Formula  Symmetry  Case  Functional  Remark  Transition level above valence band (0/-1) [eV]
NaDy9Tl2In6Se18  P1  Dy on In's site  ML-r²SCAN with HSE06 band edges  further charges may be stable; 4f levels left out  1.33